Values estimated by a neural network for known or invented materials (not simulated directly):

Li₂Pd₃O₄ (Immm)
functional: ML-r²SCAN
εs: 12.8

Cs₁₄K₇Fe₉Cl₄₅F (P2₁/m)
functional: ML-r²SCAN+U and HSE06
εs: 6.51

SrV3O7 (Pmmn)
functional: ML-r²SCAN
εs: 8.2

Ba₂VO(AlO₄)₂ (C2/c)
functional: ML-r²SCAN+U and HSE06
εs: 8.1

SnSiSe₃ (Cc)
functional: ML-r²SCAN
εs: 19.3

ZnSnP₂O₇ (P-1)
functional: ML-r²SCAN
εs: 12.8

La₃Al₂CrO₉ (P-3m1)
functional: ML-r²SCAN+U and HSE06
εs: 28.4

BaB₄Se₇ (Pmn2₁)
functional: ML-r²SCAN and r²SCAN+rVV10
εs: 10.4